Properties predicted by machine learning for possibly hypothetical materials (not first-principles results):

When the (113̄) face of NaSm₂NbO₆ [P2₁/c] (from the bulk band edges) is calculated with ML-r²SCAN (remark: 4f levels left out), the ionization potential is 6.51 eV. When the (021) face of Sr₂NiRhO₅ [Cc] (from the bulk band edges) is calculated with ML-r2SCAN+U, the ionization potential is 3.77 eV. We ran ML-HSE06 on the (010) surface of AgTaO(TiO3)2 [Cmcm] (from the bulk band edges) and found that its ionization potential is 6.62 eV. We ran ML-r²SCAN on the (100) face of ordered Mg₀.₁₂₅Zn₀.₈₇₅Se [F4̄3m] (from the bulk band edges) and found that its ionization potential is 5.73 eV. When the (0001) face of MgTcCN [R3m] (from the bulk band edges) is calculated with ML-HSE06, the ionization potential is 3.62 eV. When the (21̄1̄3) face of Na₈PtO₆ [R3̄] (from the bulk band edges) is calculated with ML-HSE06, the ionization potential is 3.65 eV. We ran ML-r²SCAN on the (120) face of Cd(OH)F [P2₁2₁2₁] (from the bulk band edges) and found that its ionization potential is 6.98 eV. When the (010) face of K₇O₂I₃ [Cmmm] (from the bulk band edges) is calculated with ML-HSE06, the ionization potential is 3.28 eV. When the (101) face of Ba₂Be₂P₂S [I4/mmm] (from the bulk band edges) is calculated with ML-r²SCAN, the ionization potential is 3.70 eV. We ran ML-HSE06 on the (100) face of As₂NSe₂ [C2/m] (from the bulk band edges) and found that its ionization potential is 5.13 eV. We ran ML-HSE06 on the (101̄0) face of Ra₂MgH₆ [P3̄m1] (from the bulk band edges) and found that its ionization potential is 3.65 eV. We ran ML-HSE06 on the (101̄4) face of FeGeSb₂Se₅ [R3̄] (from the bulk band edges) and found that its ionization potential is 5.21 eV. We ran ML-r2SCAN+rVV10 on the (113) face of YZnInTe₃ [Cmcm] (from the bulk band edges) and found that its ionization potential is 4.70 eV. We ran ML-HSE06 on the (011) face of Cu₈V₇WO₃₂ [P1] (from the bulk band edges) and found that its ionization potential is 8.47 eV. We ran ML-r²SCAN on the (0001) face of Ra₃ZnS₄ [R3̄m] (from the bulk band edges) and found that its ionization potential is 4.65 eV. When the (001) face of LiGaO₂ [Cm] (from the bulk band edges) is calculated with ML-r²SCAN, the ionization potential is 6.92 eV.